Within an ML model of a learned potential, a-Si₀.₇₆La₀.₂Sc₀.₀₄O₁.₀₈₁N₀.₅₃₃ is found to have a dens. of 3.56 g/cc.